Surrogate-model predictions

Crystal & Functional & Remark & Result \\
\hline
tetragonal CuMnAs (100) covered by cubic ScS (100) & ML-r2SCAN+rVV10 & - & work of separation (WoS) 1.34 J m⁻² \\
zinc-blende ZnTe (111)A covered by cubic SnTe (111) & ML-r2SCAN+rVV10 & - & work of separation (WoS) 0.47 J m⁻² \\
pyrite-type PdAs2 (110) covered by cubic CoSi (110) & ML-r2SCAN+rVV10 & - & work of separation (WoS) 2.3 J m⁻² \\
cubic RbMnF3 (100) covered by rhombohedral Ni3S2 (10-11) & ML-r2SCAN+rVV10 & this method failed a lab check: work of separation & work of separation (WoS) 0.77 J m⁻² \\
CsCl-type NdCd (110) covered by TaN (10-11) [P-62m] & ML-r2SCAN+rVV10 & - & work of separation (WoS) 2.65 J m⁻² \\
orthorhombic As2SO6 (001) covered by tetragonal Sn (110) & ML-r2SCAN+rVV10 & this method failed a lab check: work of separation & work of separation (WoS) 0.29 J m⁻² \\
Au(001) on CoSi2(110) (fluorite structure) & ML-r2SCAN+rVV10 & this method has passed no lab check, and failed one on pairs that react & interfacial cleavage energy 2.66 J m⁻² \\
YTaO4 (−111) (M′-fergusonite structure) covered by Cu (001) & ML-r2SCAN+rVV10 & this method failed a lab check: a work of adhesion's change between two substrates & interfacial cleavage energy 0.88 J m⁻² \\
Fm-3m Ca(100) on Pm-3m Pd3Sn(100) & ML-r2SCAN+rVV10 & - & work of separation (WoS) 2.96 J m⁻² \\
cubic TiNiSn (110) covered by tetragonal AgInSe2 (110) & ML-r2SCAN+rVV10 & - & work of separation (WoS) 2.01 J m⁻² \\
rhombohedral YOF (0001) covered by tetragonal WSi2 (110) & ML-r2SCAN+rVV10 & this method failed a lab check: work of separation & work of separation (WoS) 0.55 J m⁻² \\
orthorhombic Ta5B6 (010) covered by orthorhombic YSi (111) & ML-r2SCAN+rVV10 & - & work of separation (WoS) 3.39 J m⁻² \\